Crystal	Symmetry	Case	Functional	Remark	Result
Ni3VSe2S2	Cmm2	S migration by the interstitial mechanism, path: the easiest	ML-r2SCAN on a learned potential's paths	-	migration energy 0.69 eV
Ba$_{3}$TaSb$_{3}$O	Pnma	-	ML-r2SCAN meta-GGA	-	effective mass (holes) 0.70 m0
KI(110) [Fm$\bar{3}$m] on WO$_{3}$(001) [P4/nmm]	-	-	ML-r2SCAN+rVV10 with HSE06 band edges	-	VBO (KI − WO$_{3}$) 1.70 eV
YZr$_{2}$Sn	Cmcm	-	ML-r2SCAN meta-GGA	-	bulk elastic modulus 80 GPa
Ga17O21N3	P1	N on Ga's site	ML-r2SCAN with HSE06 band edges	further charges may be stable	(+/0) thermodynamic transition level above the valence band edge 1.19 eV
crystalline Ir$_{3}$Ru–HfO$_{2}$ interface, with 4.5 O/nm² at the interface	-	-	ML-r2SCAN meta-GGA	a learned potential made the glass; this method failed a lab check	metal gate effective work function 5.56 eV
CaZrWO$_{6}$	R$\bar{3}$m	(01$\bar{1}$5) facet, from the bulk band edges	ML-HSE06 hybrid DFT	-	VBM depth below vacuum 8.35 eV
amorphous 37.9P$_{2}$O$_{5}$-31.7HfO$_{2}$-30.3TiO$_{2}$ (mol%)	-	-	ML-r2SCAN meta-GGA	a learned potential made the glass	total dielectric constant (electronic + ionic) 9.5